# ML estimates (not simulated directly)

film of cubic GeTe(100) on Zn2SnO4(001) [spinel (100)], lattice match 2
functional: ML-r²SCAN+rVV10 with HSE06 band edges
valence offset (film less substrate): 3.01 eV

Ia-3 Ho2O3(110) on Immm CsS(101)
functional: ML-r²SCAN+rVV10 with HSE06 band edges
remark: 4f levels left out
valence offset (film less substrate): -1.14 eV

film of Ca2Sn(001) on La2Hf2O7(110)
functional: ML-r²SCAN+rVV10 with HSE06 band edges
valence offset (film less substrate): 4.72 eV

film of CaBr2(100) on InGaN2(010) [wurtzite (10-10)]
functional: ML-r²SCAN+rVV10 with HSE06 band edges
valence offset (film less substrate): -1.24 eV